{"formula": "trigonal Na2Ca5Si4S8", "sg": "P-3m1", "xc": "ML-r2SCAN+rVV10", "m_e* [m₀]": 0.45}
{"formula": "K3MgBr5", "sg": "I4/mcm", "xc": "ML-r2SCAN", "m_e* [m₀]": 0.37}
{"formula": "monoclinic Co3Ga3O8", "sg": "P21/m", "xc": "ML-r2SCAN", "m_e* [m₀]": 3.4}
{"formula": "RbBiSn2Cl8", "sg": "C2/m", "xc": "ML-r2SCAN+rVV10", "m_e* [m₀]": 0.87}
{"formula": "Sc4TlIn3Te4Se4", "sg": "C2/c", "xc": "ML-r2SCAN+rVV10", "m_e* [m₀]": 0.80}
{"formula": "monoclinic Hf2MoO7", "sg": "Cc", "xc": "ML-r2SCAN+rVV10", "m_e* [m₀]": 3.4}
{"formula": "triclinic C12H14N2O5", "sg": "P-1", "xc": "ML-r2SCAN+rVV10", "m_e* [m₀]": 7.2}
{"formula": "orthorhombic TaCa2Se4", "sg": "Pbam", "xc": "ML-r2SCAN+rVV10", "m_e* [m₀]": 1.08}
{"formula": "monoclinic Li2MnSc2O5", "sg": "C2/m", "xc": "ML-r2SCAN+U", "m_e* [m₀]": 1.37}
{"formula": "monoclinic Ag3GaSnO5", "sg": "P21/c", "xc": "ML-r2SCAN+rVV10", "m_e* [m₀]": 0.38}
{"formula": "orthorhombic KBaVO4", "sg": "Pnma", "xc": "ML-r2SCAN", "m_e* [m₀]": 5.4}
{"formula": "hexagonal Lu2Al3C3N", "sg": "P63/mmc", "xc": "ML-r2SCAN", "m_e* [m₀]": 0.33}
{"formula": "monoclinic KHIBr", "sg": "Pm", "xc": "ML-r2SCAN+rVV10", "m_e* [m₀]": 0.39}
{"formula": "K2NbO2F3", "sg": "Pnma", "xc": "ML-r2SCAN", "m_e* [m₀]": 3.0}
{"formula": "monoclinic MgReMo7S15", "sg": "Cc", "xc": "ML-r2SCAN+rVV10", "m_e* [m₀]": 7.6}
{"formula": "monoclinic C10H10LaNO3", "sg": "C2", "xc": "ML-r2SCAN+rVV10", "m_e* [m₀]": 5.4}